Machine-learning estimates, not calculations

{"formula": "polar orthorhombic HfO2", "case": "complex of the Hf vacancy and the Fe-on-Hf substitution at nearest-neighbour separation", "xc": "surrogate HSE06", "remark": "shallow levels aren't counted", "charge transition level (0/-1) below the conduction band minimum [eV]": 4.69}